Learned estimates of DFT results for known or invented materials (not simulated directly).

Lu-Ag-In compound LuAgIn (#189) | ML-r²SCAN | bulk resistivity at room temperature 27.1 μΩ·cm
Ti3Ni9Ge2S8 (#150) | ML-PBEsol + SOC | bulk resistivity at room temperature 88 μΩ·cm
Cr-Y-Nb compound Cr3Y2Nb4 (#12) | ML-GGA-PBEsol | bulk resistivity at room temperature 124 μΩ·cm
CsCl-type YPd | ML-r²SCAN | bulk resistivity at room temperature 11.8 μΩ·cm
Y6In5Cu2Pd2Au8 (#12) | ML-r²SCAN | bulk resistivity at room temperature 36.3 μΩ·cm
Er3S4 (erbium sulfide) (#139) | ML-r²SCAN | bulk resistivity at room temperature 24.5 μΩ·cm
Ru2Zn2B (ruthenium zinc boride) (#63) | ML-r²SCAN | bulk resistivity at room temperature 28.1 μΩ·cm
Sm2Y2HfN5 (P42/mnm) | ML-r²SCAN | bulk resistivity at room temperature 27.9 μΩ·cm
U4Co2RuC5 (uranium cobalt ruthenium carbide) (#107) | ML-GGA-PBEsol | bulk resistivity at room temperature 98 μΩ·cm
Ba-Ca-Cu-Pt compound Ba8Ca4Cu4Pt (#186) | ML-PBEsol + SOC | bulk resistivity at room temperature 129 μΩ·cm
Y2NiSi3 (I4/mmm) | ML-r²SCAN | bulk resistivity at room temperature 35.0 μΩ·cm
Sc-Al-Pt compound Sc2AlPt (#6) | ML-r²SCAN | bulk resistivity at room temperature 51 μΩ·cm
Zn-Ag compound ZnAg3 (#6) | ML-PBEsol + SOC | bulk resistivity at room temperature 4.32 μΩ·cm
TaTi10Mo6N16 (tantalum titanium molybdenum nitride) (#148) | ML-r²SCAN | bulk resistivity at room temperature 70 μΩ·cm
Al6Ge5 (aluminum germanide) (#72) | ML-r²SCAN | bulk resistivity at room temperature 70 μΩ·cm
Ca4Al2Si11RhAu6 (#72) | ML-r²SCAN | bulk resistivity at room temperature 50 μΩ·cm